All results below come from a machine-learned surrogate that estimates what the named method would give; none is a calculation or measurement. Some random noise has been added.

Modelling BaWO4(001) (scheelite structure) coated with In(101), with S at a dose of 3.7e14 cm^-2 at the boundary (remark: this method failed a lab check: a work of adhesion's change between two substrates) with ML-r2SCAN+rVV10, one finds that the relaxed work of separation (cost per unit area of detaching the film, with the impurity on the more favourable face) is 0.6 J/m2.
The ML-r2SCAN+rVV10 value of the relaxed work of separation (impurity left on the energetically preferred surface) for the Au(111)/BaO-ended cubic perovskite-type BaZrO3(001) boundary decorated with 1.1e15 atoms/cm² of F (remark: this method failed a lab check: a work of adhesion's change between two substrates) is about 0.8 J/m2.
Method: ML-r2SCAN+rVV10; property: work of separation (relaxed separated slabs minus the joined interface, per unit area, with the impurity on its preferred side); structure: the Co(0001)/tetragonal zirconia-type ZrO2(101) junction incorporating Al at 2.2 atoms per nm² (remark: this method failed a lab check: a work of adhesion's change between two substrates); value: 1.1 J/m2.
The ML-r2SCAN functional places the relaxed work of separation for the Sn(100)-on-W-ended WC(0001) (tungsten carbide structure) interface carrying N impurities at 1.1e15 cm⁻² (remark: not checked against measurements) at 1.1 J/m².
The entry for Ru(0001) in contact with CdF2(111) (fluorite structure) across an interface containing Cr impurities at 6.9e14 cm⁻² (remark: this method failed a lab check: a work of adhesion's change between two substrates) records the ML-r2SCAN+rVV10 relaxed work of separation (impurity left on the energetically preferred surface) as about 2.1 J/m².
For a system consisting of Ga(010) deposited over 6.1 atoms/nm² of Cl on TaB(111) (CrB structure) (remark: this method has passed no lab check, and failed one on pairs that react), the ML-r2SCAN+rVV10 relaxed separation work (lower of the values for leaving the impurity on the film or on the substrate) is about 1.2 J/m2.
Going by ML-r2SCAN+rVV10, the relaxed separation work (lower of the values for leaving the impurity on the film or on the substrate) for V2C(111) (ζ-Fe2N structure) coated with Nb(110), with 0.92 ML of Zr at the boundary (remark: this method has passed no lab check, and failed one on pairs that react) should be about 3.43 J/m².
According to ML-r2SCAN+rVV10, the work of separation (relaxed, with the impurity staying on whichever surface gives the lower energy) for HfO2(001) (tetragonal zirconia structure) covered first with B at a dose of 1.3e15 cm^-2 and then with Ru(0001) (remark: this method failed a lab check: a work of adhesion's change between two substrates) equals 2.1 J/m².
With ML-r2SCAN, the work of separation for an overlayer of Ru(0001) on B-ended ZrB2(0001) (aluminium diboride structure) with a sheet density of 9.0e14 O atoms per cm² at the buried interface (remark: not checked against measurements) is 0.6 J/m².
The short answer is that the ML-r2SCAN relaxed adhesion energy (work per area to split the interface, minimized over which surface keeps the impurity) for TiSi-ended Ti5Si3(0001) (Mn5Si3 structure) covered first with O at a coverage of 0.56 ML and then with Cu(111) (remark: not checked against measurements) is about 0.91 J/m2.
In the case of an interface holding 8.2e14 atoms/cm² of Ti between Mo(110) and ζ-Fe2N-type W2C(111) (remark: not checked against measurements), the relaxed interfacial work of separation from ML-r2SCAN is about 4.4 J/m2.
ML-r2SCAN+rVV10 puts the interfacial work of separation (both surfaces relaxed, impurity retained by the one that binds it more strongly) for the Mo(110)/TiO2-ended cubic perovskite-type SrTiO3(001) boundary decorated with C at a dose of 6.6e14 cm^-2 (remark: this method failed a lab check: a work of adhesion's change between two substrates) at about 1.2 J/m2.
If ML-r2SCAN+rVV10 is used for the Na(110)/Sn-ended Zr2SnC(0001) (211 MAX structure) interface after the addition of an amount of S equivalent to 1.69 ML (remark: this method has passed no lab check, and failed one on pairs that react), the resulting work of separation (relaxed separated slabs minus the joined interface, per unit area, with the impurity on its preferred side) is about 0.3 J/m².
The table lists the ML-r2SCAN impurity-modified work of separation for an overlayer of In(101) on lithium niobate-type LiNbO3(11-20) with 1.17 ML of Cl at the buried interface (remark: not checked against measurements) as 0.0 J/m².
In this work, the relaxed separation energy per unit area for the Co(0001)-on-AlN(10-10) (wurtzite structure) interface carrying Cl impurities at 4.1e14 cm⁻² (remark: not checked against measurements) at the ML-r2SCAN level is 0.4 J/m2.
For B-type pentoxide-type Nb2O5(110) covered first with H at an areal density of 10.9 nm^-2 and then with Os(0001) (remark: this method failed a lab check: a work of adhesion's change between two substrates), ML-r2SCAN+rVV10 gives the separation energy per unit area (after relaxation, impurity kept on the side that minimizes the energy) as 1.07 J/m².
